Ca₂PdZn₅ [Cmcm] was studied in ML-r2SCAN, where its intraband plasma frequency equals 4.19 eV.
Ca₂Pb₃ [P2/m] was studied in ML-r2SCAN, where its predicted band gap equals 0.00 eV.
A dilute In impurity in Ni [Fm3̄m] was studied in ML-r2SCAN, where its ΔH_sol (elemental solute reference) equals 0.38 eV.
1L-Bi₂Se₃ supported on V (100) was studied in ML-r2SCAN+rVV10 with HSE06 band edges (remark: this method failed a lab check), where its ΦBn equals -0.41 eV.
Within ML-r2SCAN with HSE06's shift, amorphous Cu oxynitride with 43% N (remark: a learned potential made the glass; this method failed a lab check) is found to have a predicted E_Tauc of 2.34 eV.
Cs₃N₂O₄Sc₃ [P2₁/m] was studied in ML-r2SCAN+rVV10, where its G-modulus equals 23.3 GPa.
Within ML-HSE06 + SOC, the In₀.₁₈₇₅Ga₀.₈₁₂₅As₀.₃₁₂₅P₀.₆₈₇₅/GaAs₀.₁₂₅P₀.₆₂₅Sb₀.₂₅ interface, strained to GaSb (001) (remark: this method failed a lab check) is found to have a hole barrier from the first layer into the second layer of -0.21 eV.
SnP2 [Cmmm] was studied in ML-HSE06, where its predicted band gap equals 0.00 eV.
At₅BeGd₄ [P1̄] was studied in ML-r2SCAN+rVV10, where its ΔEf equals -0.98 eV atom⁻¹.
Within ML-r2SCAN, Cl₂OSc₂Te [P2/c] is found to have an optical dielectric constant calculated with r2SCAN of 5.45.
Within ML-r2SCAN+rVV10 with HSE06 band edges, a ZrSiSe (001) [P4/nmm]/PbTiO₃ (210) [P4mm] stack (remark: this method failed a lab check) is found to have a ΦBn of 1.75 eV.
amorphous Co₅₉Zr₄₁ (at.%, ρ = 2.347 g/cm³) was studied in ML-r2SCAN+rVV10 (remark: a learned potential made the glass), where its formation energy per atom equals 0.01 eV atom⁻¹.
Ga₁₂Mo₃O₃₆Te₂W [P1] was studied in ML-r2SCAN, where its high-frequency dielectric constant equals 4.43.
Cl at the O position in Al₂O₄Sr [Pnma] (in the growth that favours it most) was studied in ML-r2SCAN with HSE06 band edges (remark: further charges may be stable), where its defect formation energy E^f for a mid-gap Fermi level equals 2.78 eV.
LaZn4 on 4H-SiC(000-1) was studied in ML-r2SCAN, where its areal energy density of the interface equals 1.68 J m⁻².
an Ir₃Os/a-HfSiO₄ stack was studied in ML-r2SCAN (remark: a learned potential made the glass), where its ideal work of separation with unrelaxed surfaces equals 0.95 J m⁻².
Ca5ZnRu2O14 [P63mc] was studied in ML-HSE06, where its high-frequency dielectric constant equals 6.10.
amorphous Ga₂₅B₄₅Se₃₀ (at.%) was studied in ML-r2SCAN+rVV10 (remark: a learned potential made the glass), where its mass per unit volume equals 4.38 g/cm^3.
Gd6InGaS12 [P1] was studied in ML-r2SCAN, quasi-harmonic to first order, where its αV/3 at 300 K (r2SCAN) equals 10.8 ppm/°C.
Within ML-PBEsol, AcGa₂In (311) [Fm3̄m] is found to have a work function Φ of 3.35 eV.
LaO₄Y (201) [P2₁/m] was studied in ML-r2SCAN, where its ionization energy equals 5.23 eV.
Ag₂BaSnSe₄ (001) [I222] covered by ScN (100) [Fm3̄m] was studied in ML-r2SCAN+rVV10 (remark: this method failed a lab check), where its work per unit area to separate the interface into two free surfaces equals 0.52 J m⁻².
Ge₄HfRu₄Zn₁₂Zr₃ [F4̄3m] was studied in ML-r2SCAN, where its G-modulus equals 65 GPa.
Within ML-HSE06 + SOC, In0.0625Ga0.9375As/In0.75Ga0.25As on GaAs(001) (remark: this method failed a lab check) is found to have an electron barrier from the first layer into the second layer of -0.45 eV.
Within ML-r2SCAN+rVV10 with HSE06 band edges, 1L-WSe₂ supported on WSi₂ (110) (remark: this method failed a lab check) is found to have a ΦBn of 0.63 eV.
amorphous Si₂₁Sb₃₂Se₄₇ (at.%) was studied in ML-HSE06 (remark: a learned potential made the glass), where its predicted electronic band gap ignoring tail states equals 1.87 eV.
Within ML-r2SCAN with HSE06 band edges, Al at the Ge position in AcBiGeO₅ [P3₁] (remark: further charges may be stable) is found to have an acceptor ionization energy (0/1-) of 0.84 eV.
The (201) surface of MnAl2Si [P42/mnm] was studied in ML-r2SCAN, where its specific surface energy equals 1.69 J m⁻².
Ga₃Li₃Sc₄Se₆Te₆ (1̄11) [P1̄] (from the bulk band edges) was studied in ML-HSE06, where its ionization energy equals 5.68 eV.
ZrRu/ZnO (0001̄) was studied in ML-r2SCAN with HSE06 band edges (remark: this method failed a lab check), where its ΦBn equals 0.19 eV.
Within ML-r2SCAN, Ag₆Ca₄S₁₈Sn₅Zn₃ [P1̄] is found to have a ΔEf of -0.88 eV atom⁻¹.
Within ML-r2SCAN, Gd and K on each other's sites in KGdAg6TeO10 [P3] (charge: 0) is found to have an energy required to interchange two atoms on nearby lattice sites of 1.16 eV.